Properties predicted by machine learning for materials that may not exist (not calculations)

| Formula | Symmetry | Case | Method | Remark | Result |
|---|---|---|---|---|---|
| trigonal Ba3Eu3Tc2H24Ir2(01-13) | P31 | from the bulk band edges | ML-r2SCAN | - | IP 2.75 eV |
| film of monoclinic Ta2O5 (111) on cubic BaTe (100) | - | - | ML-r2SCAN+rVV10 with HSE06 band edges | - | valence band offset (Ta2O5 relative to BaTe) -3.06 eV |
| glassy gallium-arsenic-selenium (10 at.% Ga, 16 at.% As and 74 at.% Se) | - | - | ML-r2SCAN | a learned potential made the glass | static relative permittivity 11.0 |
| monoclinic strontium titanium oxide Sr2Ti3O8 | C2/m | La atom occupying a Sr lattice site, in the growth regime where the defect forms most readily | ML-r2SCAN with HSE06 band edges | further charges may be stable | formation energy ΔE_f with the Fermi level at the center of the bandgap -1.63 eV |
| Al | Fm-3m | (111) surface | ML-r2SCAN | - | r²SCAN adsorption energy of S -1.78 eV |
| hexagonal Pd | P6/mmm | dilute limit of Ni doping | ML-r2SCAN | - | solution enthalpy referenced to the pure solute element -0.01 eV |
| amorphous Ge35Te23Se42 | - | - | ML-r2SCAN with HSE06's shift | a learned potential made the glass; this method failed a lab check | predicted band gap energy by the Tauc method 0.92 eV |
| orthorhombic strontium copper oxide SrCu4O3 | Aem2 | - | ML-r2SCAN and HSE06 | - | electronic contribution to the dielectric constant 5.00 |